Neural-network predictions for possibly hypothetical materials.

AgBiI₄ (space group P4₁22)
functional: ML-r²SCAN+rVV10
mh*: 2.18 m₀

Cu₃NbO₄ (space group P4̄3m), Cu_Nb + Nb_Cu antisite pair, charge: 0
functional: ML-r²SCAN
swap energy ΔE_swap for two nearby atoms: 2.48 eV

ScAgSn (space group F4̄3m), (311) surface
functional: ML-r²SCAN
surface energy σ: 1.32 J/m2

Mg18GeSe13S6 (space group R-3)
functional: ML-r²SCAN+rVV10
modulus of elasticity in shear: 49 GPa